Predictions of a model fitted to DFT for known or invented materials (not simulated directly):

Si0.5Ge0.5/Si0.34375Ge0.65625 heterojunction, pseudomorphic on Si(001)
functional: ML-HSE06 with spin–orbit coupling
predicted Eg(Si0.5Ge0.5): 0.77 eV

In0.5Al0.5As/GaAs heterojunction, pseudomorphic on InP(001)
functional: ML-HSE06 with spin–orbit coupling
predicted Eg(In0.5Al0.5As): 1.43 eV

In0.125Al0.875As/In0.875Al0.125P heterojunction, pseudomorphic on In0.1875Al0.8125Sb(001)
functional: ML-HSE06 with spin–orbit coupling
predicted Eg(In0.125Al0.875As): 0.74 eV

Si0.53125Ge0.46875/Si0.90625Ge0.09375 heterojunction, pseudomorphic on Ge(001)
functional: ML-HSE06 with spin–orbit coupling
predicted Eg(Si0.53125Ge0.46875): 0.63 eV

In0.625Al0.375As/In0.25Al0.75As on InP(001)
functional: ML-HSE06 with spin–orbit coupling
predicted Eg(In0.625Al0.375As): 1.14 eV

Si0.15625Ge0.84375/Si0.0625Ge0.9375 heterojunction, pseudomorphic on Si0.75Ge0.25(001)
functional: ML-HSE06 with spin–orbit coupling
predicted Eg(Si0.15625Ge0.84375): 0.67 eV

Ge/Si0.53125Ge0.46875 heterojunction, pseudomorphic on In0.375Ga0.625As(001)
functional: ML-HSE06 with spin–orbit coupling
predicted Eg(Ge): 0.430 eV

In0.0625Ga0.9375N/In0.125Al0.875N heterojunction, pseudomorphic on ZnO(0001)
functional: ML-HSE06 with spin–orbit coupling
predicted Eg(In0.0625Ga0.9375N): 2.90 eV

In0.75Al0.25As/In0.0625Ga0.9375Sb on Al0.9375Ga0.0625Sb(001)
functional: ML-HSE06 with spin–orbit coupling
predicted Eg(In0.75Al0.25As): 0.484 eV

In0.25Al0.625Ga0.125Sb/GaSb heterojunction, pseudomorphic on GaSb(001)
functional: ML-HSE06 with spin–orbit coupling
predicted Eg(In0.25Al0.625Ga0.125Sb): 1.22 eV

In0.0625Ga0.9375As0.1875P0.8125/Zn0.5625Cd0.4375S heterojunction, pseudomorphic on Al0.125Ga0.875P(001)
functional: ML-HSE06 with spin–orbit coupling
predicted Eg(In0.0625Ga0.9375As0.1875P0.8125): 2.00 eV

Hg0.625Cd0.375Te/CdTe on MgSe0.3125Te0.6875(110)
functional: ML-HSE06 with spin–orbit coupling
predicted Eg(Hg0.625Cd0.375Te): 0.215 eV

Al0.25Ga0.75P/In0.0625Al0.8125Ga0.125P heterojunction, pseudomorphic on Al0.25Ga0.75P(001)
functional: ML-HSE06 with spin–orbit coupling
predicted Eg(Al0.25Ga0.75P): 2.24 eV

GaAs0.4375P0.5625/In0.125Al0.8125Ga0.0625P heterojunction, pseudomorphic on GaAs(001)
functional: ML-HSE06 with spin–orbit coupling
predicted Eg(GaAs0.4375P0.5625): 1.72 eV

In0.8125Ga0.1875As/In0.6875Ga0.3125P on InP(001)
functional: ML-HSE06 with spin–orbit coupling
predicted Eg(In0.8125Ga0.1875As): 0.420 eV

ZnS0.375Te0.625/In0.875Al0.125As0.5625P0.4375 heterojunction, pseudomorphic on InP(001)
functional: ML-HSE06 with spin–orbit coupling
predicted Eg(ZnS0.375Te0.625): 1.83 eV